Machine-learning estimates for possibly hypothetical materials (not simulated directly)

triclinic Fe3Al2Si3(001) contacted by MAX-phase Ti2AlN(10-10) / ML-r2SCAN+rVV10 with HSE06 band edges (remark: this method failed a lab check) / n-type Schottky barrier height: 0.85 eV
Pnma HfSi(110) on P-6m2 WC(10-10) / ML-r2SCAN+rVV10 (remark: this method failed a lab check) / W_sep: 3.54 J m⁻²